Rough figures, taken from calculations and perturbed at random

{"compound": "m-ZrO2", "system": "complex formed by hafnium at the zirconium position and a hydrogen interstitial (Hf(Zr)–H(i))", "method": "approximate hybrid DFT (HSE06)", "E_bind (energy released on pairing) for Fermi level at the host's own trapped hole's level [eV]": -0.14}
{"compound": "4H-SiC", "system": "complex formed by aluminum at the silicon position and fluorine at the carbon position (AlSi–FC)", "method": "approximate hybrid DFT (HSE06)", "E_bind (energy released on pairing) for E_F = E_v + E_g/2 [eV]": 1.21}
{"compound": "quartz (SiO2)", "space_group": "P3221, No. 154", "system": "complex formed by nitrogen at the oxygen position and tin at the silicon position (NO–SnSi)", "method": "approximate hybrid DFT (HSE06)", "(0/+) level relative to the valence band maximum [eV]": 1.39}
{"compound": "ordered ferroelectric Hf0.5Zr0.5O2", "system": "Si(i) migration, q = +4", "method": "approximate hybrid DFT (HSE06)", "[1 0 0] migration barrier [eV]": 2.13}
{"compound": "monoclinic HfO2", "space_group": "P21/c", "system": "Si on Hf's site next to Zr on Hf's site", "method": "approximate hybrid DFT (HSE06)", "(0/+) level relative to the valence band maximum [eV]": 0.62}
{"compound": "monoclinic Ga2O3", "system": "complex formed by carbon at the oxygen position and zirconium at the gallium position (CO–ZrGa)", "method": "approximate hybrid DFT (HSE06)", "(-/+) level relative to the valence band maximum [eV]": 2.88}
{"compound": "GaN", "system": "complex formed by manganese at the gallium position and a hydrogen interstitial (Mn(Ga)–H(i))", "method": "approximate hybrid DFT (HSE06)", "remark": "at or just beyond a band edge in HSE06", "(-/0) level's depth below the conduction band minimum [eV]": 0.27}